Surrogate-model predictions for real and hypothetical materials (not calculations)

GaSb/In0.25Al0.75P on AlAs0.25Sb0.75(001); ML-HSE06 + spin-orbit coupling (remark: this method failed a lab check); conduction band lineup (second layer measured from the first layer): -0.36 eV
interface of Al0.8125Ga0.1875P with In0.0625Ga0.9375As0.3125P0.6875 (substrate: GaAs(001)); ML-HSE06 + spin-orbit coupling (remark: this method failed a lab check); conduction band lineup (second layer measured from the first layer): 0.44 eV
interface of In0.1875Ga0.8125As0.5625P0.4375 with In0.5625Ga0.4375Sb0.5625P0.4375 (substrate: GaAs(110)); ML-HSE06 + spin-orbit coupling (remark: this method failed a lab check); conduction band lineup (second layer measured from the first layer): -0.19 eV
interface of Zn0.1875Cd0.8125S0.625Se0.375 with Ge (substrate: Ge(110)); ML-HSE06 + spin-orbit coupling (remark: this method failed a lab check); conduction band lineup (second layer measured from the first layer): 0.40 eV
interface of Hg0.0625Mg0.9375S0.6875Se0.3125 with Al0.125Ga0.875As0.25P0.75 (substrate: GaAs(001)); ML-HSE06 + spin-orbit coupling (remark: this method failed a lab check); conduction band lineup (second layer measured from the first layer): 0.01 eV
interface of In0.5625Ga0.4375As with InP (substrate: InAs(001)); ML-HSE06 + spin-orbit coupling (remark: this method failed a lab check); conduction band lineup (second layer measured from the first layer): 0.41 eV
interface of Si0.125Ge0.875 with InAs (substrate: Ge(001)); ML-HSE06 + spin-orbit coupling (remark: this method failed a lab check); conduction band lineup (second layer measured from the first layer): -0.57 eV
interface of Al0.0625Ga0.9375As0.5P0.0625Sb0.4375 with Ge0.96875Sn0.03125 (substrate: GaP0.125Sb0.875(110)); ML-HSE06 + spin-orbit coupling (remark: this method failed a lab check); conduction band lineup (second layer measured from the first layer): -0.48 eV
interface of In0.375Ga0.625As0.8125Sb0.1875 with MgS0.8125Te0.1875 (substrate: InP(001)); ML-HSE06 + spin-orbit coupling (remark: this method failed a lab check); conduction band lineup (second layer measured from the first layer): 1.07 eV
Ge0.875Sn0.125/Si0.40625Ge0.59375 on Si0.5Ge0.5(001); ML-HSE06 + spin-orbit coupling (remark: this method failed a lab check); conduction band lineup (second layer measured from the first layer): -0.03 eV
interface of Zn0.5Cd0.5Se with AlAs0.75Sb0.25 (substrate: In0.5Al0.5As(001)); ML-HSE06 + spin-orbit coupling (remark: this method failed a lab check); conduction band lineup (second layer measured from the first layer): 0.62 eV
interface of In0.1875Al0.125Ga0.6875As0.8125P0.1875 with In0.75Al0.0625Ga0.1875P (substrate: In0.3125Al0.6875P(001)); ML-HSE06 + spin-orbit coupling (remark: this method failed a lab check); conduction band lineup (second layer measured from the first layer): -0.05 eV